Surrogate-model predictions

crystal & theory & remark & result \\
\hline
TiB(001)/KNdS2(10-14) & ML-predicted r²SCAN+rVV10 & this method failed a lab check: work of separation & work per unit area to separate the interface into two free surfaces 1.5 J/m2 \\
Al(001) coating on MoB(112) & ML-predicted r²SCAN+rVV10 & this method has passed no lab check, and failed one on pairs that react & reversible work per unit area to separate the interface into two free surfaces 3.1 J/m2 \\
Fm-3m ThP(100) on I4/mmm TiGa3(001) & ML-predicted r²SCAN+rVV10 & - & work per unit area to separate the interface into two free surfaces 2 J/m2 \\
Fm-3m YH2(110) on Pbcn BiVO4(010) & ML-predicted r²SCAN+rVV10 & this method failed a lab check: work of separation & work per unit area to separate the interface into two free surfaces 1.9 J/m2 \\
Ti(0001)/TiPtSn(100) & ML-predicted r²SCAN+rVV10 & this method failed a lab check: work of separation & work per unit area to separate the interface into two free surfaces 3.6 J/m2 \\
Ca3Ti2O7(110)/InGaN2(010) [wurtzite (10-10)] & ML-predicted r²SCAN+rVV10 & - & work per unit area to separate the interface into two free surfaces 1.4 J/m2 \\
ThSiO4(100)/BaSnF6(11-20) & ML-predicted r²SCAN+rVV10 & - & work per unit area to separate the interface into two free surfaces 0.7 J/m2 \\
Fe(100)/Pt2Si3(10-10) & ML-predicted r²SCAN+rVV10 & - & work per unit area to separate the interface into two free surfaces 3.9 J/m2 \\